README: all listed values are machine-learned estimates of what the stated method would give and should not be cited as calculations or measurements. Some random noise has been added.

In this work, the pair stabilization energy (energy saved by combining two neutral defects into a neutral complex) for N at a site normally held by O immediately neighbouring the Al_i defect in monoclinic HfO2 at the surrogate HSE06 level is 4.54 eV.
We consider the first-neighbour pair formed by one Mg atom in place of a host Ge atom and Nb at a site normally held by Ge in rutile GeO2 (remark: all defects neutral), for which the surrogate HSE06 defect-pair binding energy is 3.70 eV.
The short answer is that the surrogate HSE06 defect binding energy (pair and separate parts all uncharged, positive means bound) for Se on the O sublattice as a nearest neighbour of substitutional Te on the O site in BeO is 0.93 eV.
Surrogate HSE06 | the nearest-neighbour configuration of Te occupying one Se site and one Be atom in place of a host W atom in bulk 2H-WSe2 | defect binding energy (pair and separate parts all uncharged, positive means bound) | 0.5 eV
Based on surrogate HSE06, the association energy (energy released on pairing, with all species neutral) for the 1NN complex of the V_O defect with one In atom in place of a host Hf atom in polar orthorhombic HfO2 is estimated at 4.31 eV.
This section concerns the nearest-neighbour pair of an extra Pd atom between lattice sites and Na on the Be sublattice in wurtzite BeO, whose association energy (energy released on pairing, with all species neutral) in surrogate HSE06 is 7.2 eV.
For C on the As sublattice immediately neighbouring one Pd atom in an interstitial position in AlAs (F-43m), the neutral-state binding energy at the surrogate HSE06 level of theory is 1.17 eV.
For the neutral-state binding energy for an extra Mo atom between lattice sites and the Mo_i defect in adjacent positions in the zinc-blende AlAs lattice, the surrogate HSE06 value is 0.69 eV.
Note on S on the As sublattice adjacent to the Ti interstitial in AlAs (F-43m): pair binding energy (energy of the isolated neutral defects minus that of the neutral pair) with surrogate HSE06 is 0.36 eV.
